orthorhombic Au2Sc3Zr3C2 (space group Imma), neutral C vacancy (V_C), C-rich by ML-r2SCAN meta-GGA => defect formation energy 2.4 eV